| crystal | space group | method | ν of the strongest IR band [cm⁻¹] |
|---|---|---|---|
| monoclinic TiVAg3AsO8 | Cc, No. 9 | ML-PBEsol+U | 542 |
| rhombohedral Mg3Be3Al4Se12 | R3, No. 146 | ML-r2SCAN+rVV10 and r2SCAN | 406 |
| rhombohedral ScRhI6 | R-3, No. 148 | ML-DFT (r2SCAN) | 206 |
| rhombohedral SrGa2O(BO3)2 | R-3c, No. 167 | ML-DFT (r2SCAN) | 1262 |
| monoclinic Co(NH3)2Br | C2/c, No. 15 | ML-r2SCAN+rVV10 and r2SCAN | 3308 |
| orthorhombic CsK2CaBr4Cl | Pnma, No. 62 | ML-r2SCAN+rVV10 and r2SCAN | 206 |
| orthorhombic Zn3CoO4 | Pmc21, No. 26 | ML-DFT (r2SCAN) | 380 |
| triclinic Al4Mo3W3O24 | P-1, No. 2 | ML-DFT (r2SCAN) | 822 |
| orthorhombic Ni2ZrO4 | Pnma, No. 62 | ML-r2SCAN+U and HSE06 | 417 |
| monoclinic Pb4Lu2O7 | P21, No. 4 | ML-DFT (r2SCAN) | 329 |
| triclinic CsK2Ba2Cu3O5 | P-1, No. 2 | ML-r2SCAN+U and PBEsol+U | 604 |
| monoclinic Sr2MnOS3 | P21, No. 4 | ML-DFT (r2SCAN) | 604 |
| trigonal magnesium iodide (MgI2) | P-3m1, No. 164 | ML-r2SCAN+rVV10 and r2SCAN | 191 |
| trigonal Cs2La3Cu3S2O2 | P-3m1, No. 164 | ML-r2SCAN and HSE06 | 300 |
| triclinic Ga8Cu8Rh2O19 | P-1, No. 2 | ML-DFT (r2SCAN) | 469 |
| triclinic MgIn7V7O28(SO4) | P1, No. 1 | ML-DFT (r2SCAN) | 841 |
| triclinic LiCo(TeO4)F | P-1, No. 2 | ML-r2SCAN+U and HSE06 | 683 |
| monoclinic K2B2Se7 | C2/c, No. 15 | ML-DFT (r2SCAN) | 561 |
| trigonal Cd4Ta2O9 | P-3c1, No. 165 | ML-DFT (r2SCAN) | 492 |
| rhombohedral C12H24INaO6 | R-3, No. 148 | ML-r2SCAN+rVV10 and r2SCAN | 1497 |
| monoclinic Sc2Ag2SeS3 | P21, No. 4 | ML-r2SCAN+rVV10 and r2SCAN | 245 |
| Rb3Fe2F9 | P63/mmc | ML-r2SCAN+U and HSE06 | 511 |
| triclinic KAgS | P-1, No. 2 | ML-r2SCAN+rVV10 and r2SCAN | 230 |
| orthorhombic La(NH3)2(BH4)2 | Pnc2, No. 30 | ML-r2SCAN+rVV10 and r2SCAN | 2500 |
| Cu4Ti5Si4O22 | C2/m | ML-DFT (r2SCAN) | 736 |
| tetragonal LiSrZr2Cl11 | I4/m, No. 87 | ML-DFT (r2SCAN) | 304 |
| monoclinic SnGe5Si | Cc, No. 9 | ML-DFT (r2SCAN) | 326 |
| monoclinic SrAc2O(BO3)2 | C2/m, No. 12 | ML-DFT (r2SCAN) | 1291 |
| tetragonal Fe2SeS | P4mm, No. 99 | ML-r2SCAN+rVV10 and HSE06 | 268 |
| monoclinic Cs3La3HfP7F19 | Cm, No. 8 | ML-DFT (r2SCAN) | 462 |
| trigonal ZnFeGeF6 | P-31c, No. 163 | ML-r2SCAN+U and HSE06 | 266 |
| monoclinic SrAc(PO3)2 | P21/c, No. 14 | ML-DFT (r2SCAN) | 943 |